Surrogate-model predictions

{"compound": "Pm-3m SrTl(100) grown on C2/m As2Te3(001)", "method": "ML-predicted r²SCAN+rVV10", "remark": "this method failed a lab check: work of separation", "work of interfacial separation [J m⁻²]": 1.73}
{"compound": "Pm-3m TiRe(100) on I-42d CuInSe2(110)", "method": "ML-predicted r²SCAN+rVV10", "remark": "this method failed a lab check: work of separation", "work of interfacial separation [J m⁻²]": 2.55}